ML-r²SCAN gives RuV2Ir5 in I4/mmm, no. 139 a bulk modulus of 329 GPa.